Q: What does ML-HSE06 hybrid DFT give for ordered Ba₀.₅Sr₀.₅CrO₄ in R3̄ (remark: without LO-TO splitting)?
A: The highest-frequency Γ mode without LO–TO splitting is 989 cm⁻¹.

Q: What does ML-HSE06 hybrid DFT give for Ag1 Al1 P2 S6(001) in C2 (from the bulk band edges)?
A: The ionisation energy is 6.41 eV.

Task: estimate the ML-r2SCAN+rVV10 result for bilayer PtI2 (remark: this method failed a lab check).
Answer: work of adhesion 0.313 J m⁻²

Task: estimate the ML-r2SCAN+rVV10 result for Zn(0001) (P6₃/mmc) on a RbLuSe₂(0001) (R3̄m) substrate (remark: this method failed a lab check).
Answer: interfacial work of separation 0.31 J m⁻²

Q: What does ML-r2SCAN meta-GGA give for As3 Ge2 La5 Mo4 Si2 in R3̄m?
A: The intrinsic resistivity at 300 K is 109 μΩ cm.

Task: estimate the ML-HSE06 hybrid DFT result for Ba1 Na1 P1 S4 in Pnma.
Answer: ion-clamped dielectric constant 3.95

Task: estimate the ML-HSE06 hybrid DFT result for a C(P) center in Al2 P4 Sr3 in C2/c (remark: further charges may be stable).
Answer: (0/-) acceptor level above the valence band 0.43 eV

Q: What does ML-r2SCAN meta-GGA give for amorphous Si74Ta22Sc4 oxide (remark: a learned potential made the glass)?
A: The energy of formation (E_form) is -2.95 eV per atom.

Task: estimate the ML-HSE06 hybrid DFT result for a Co(Cu) center in Cu1 F1 S1 Sr1 in P4/nmm (remark: further charges may be stable).
Answer: (0/-) acceptor level above the valence band 2.69 eV

Task: estimate the ML-r2SCAN meta-GGA result for CoPt6Cu in P4/mmm.
Answer: intraband plasma frequency 5.62 eV

Q: What does ML-r2SCAN+rVV10 with HSE06 band edges give for monolayer GeS on Bi(0001) (remark: this method failed a lab check)?
A: The Schottky barrier to the conduction band is 1.06 eV.

Task: estimate the ML-r2SCAN with HSE06 band edges result for GaN(0001̄) contacted by HfIr₃ (remark: this method failed a lab check).
Answer: Schottky barrier to the conduction band 1.43 eV